# Predictions of a model fitted to DFT

Mo in Im-3m, dilute Ta solute; ML-r²SCAN; solution energy referenced to the solute's elemental chemical potential -0.7 eV
Ca3TcO6 in No. 148; ML-r²SCAN; hole effective mass 7 m_0
P4/mmm PdHg(110) on R-3m Bi2Te2Se(0001); ML-r²SCAN+rVV10 with HSE06 band edges (remark: this method failed a lab check); E_c − E_F at the interface -0.8 eV
AgPtBe2 in Fm-3m, (110) surface; ML-RPBE; RPBE adsorption energy of H -0.2 eV
Be3AlPTe3 in No. 26; ML-r²SCAN; electronic contribution to the dielectric constant from r2SCAN 7.2
MgIr2 in Cmcm, (021) surface; ML-r²SCAN; WF 4.1 eV
Na2CaThF8 in I-4m2; ML-r²SCAN; formation energy from the elements -3.9 eV/atom
Ag3SbBr2F6 in No. 12; ML-r²SCAN+rVV10; hole effective mass 1.8 m_0
orthorhombic As2O5 (101)/monoclinic SrBi2O4 (100) interface; ML-r²SCAN+rVV10 with HSE06 band edges; valence band offset E_v(film) − E_v(substrate) -1.7 eV
Na2ZrSeS2 in No. 12, diffusion of interstitial sulfur, path: the easiest; ML-HSE06 on a learned potential's paths; activation barrier for hopping 0.6 eV
Cr2Ta3HSe6 in No. 160; ML-r²SCAN+rVV10; formation energy from the elements -0.7 eV/atom
BaSr4Mg2Ge2As2 in R-3, temperature: 300; ML-r²SCAN; κ_L (avg., isotopically pure, 300 K, r2SCAN-BTE) 1.5 W/(m K)